Predictions of a model fitted to DFT for real and hypothetical materials (not calculations)

With ML-DFT-r2SCAN, we obtain for tetragonal Co2Si3P (P-4m2) a resistivity–mean free path product along the worst axis of 14.4 ×10⁻¹⁶ Ω m².
With ML-DFT-r2SCAN, we obtain for monoclinic Ni3RuPt2 (C2/m) a resistivity–mean free path product along the worst axis of 12.2 ×10⁻¹⁶ Ω m².
Calculations on tetragonal ScPt3Ir (I4mm) with ML-DFT-r2SCAN yield a resistivity–mean free path product along the worst axis of 21.4 ×10⁻¹⁶ Ω m².
Calculations on monoclinic HfZr2Pd4Ge4 (Pm) with ML-DFT-r2SCAN yield a resistivity–mean free path product along the worst axis of 112 ×10⁻¹⁶ Ω m².
With ML-DFT-r2SCAN, we obtain for tetragonal Mg4Al3Sn (P4/mmm) a resistivity–mean free path product along the worst axis of 9.8 ×10⁻¹⁶ Ω m².
Calculations on Ta2Nb2InAu (P1) with ML-DFT-r2SCAN yield a resistivity–mean free path product along the worst axis of 21.2 ×10⁻¹⁶ Ω m².
Calculations on PdIrVS4 (Imma) with ML-DFT-r2SCAN yield a resistivity–mean free path product along the worst axis of 34.7 ×10⁻¹⁶ Ω m².
Calculations on monoclinic La3FeNi (P21/m) with ML-DFT-r2SCAN yield a resistivity–mean free path product along the worst axis of 41.4 ×10⁻¹⁶ Ω m².
Calculations on monoclinic Ta2SbO6 (C2/c) with ML-DFT-r2SCAN yield a resistivity–mean free path product along the worst axis of 303 ×10⁻¹⁶ Ω m².
With ML-DFT-r2SCAN, we obtain for rhombohedral Mn2CoGe (R-3m) a resistivity–mean free path product along the worst axis of 19.3 ×10⁻¹⁶ Ω m².
With ML-DFT-r2SCAN, we obtain for tetragonal CaMg10Cr2Si4 (I4/mmm) a resistivity–mean free path product along the worst axis of 85 ×10⁻¹⁶ Ω m².
With ML-DFT-r2SCAN, we obtain for Y2ScZn3 (C2/c) a resistivity–mean free path product along the worst axis of 26.2 ×10⁻¹⁶ Ω m².